Estimated by a model fitted to DFT

cubic diamond (carbon), Ga–Ga complex (Ga_{C}–Ga_{C}); ML-estimated HSE06 hybrid DFT (remark: shallow levels aren't counted); (−/0) level's depth below the conduction band minimum 1.85 eV